Surrogate-model predictions

{"compound": "YNiSb(110) (F-43m) with a BaHCl(001) (P4/nmm) overlayer", "method": "ML-estimated r²SCAN+rVV10", "work of separation [J/m²]": 0.56}
{"compound": "GeAsSe(001) (Pnna) with a Fe2B(001) (I4/mcm) overlayer", "method": "ML-estimated r²SCAN+rVV10", "remark": "this method failed a lab check: work of separation", "work of separation [J/m²]": 1.43}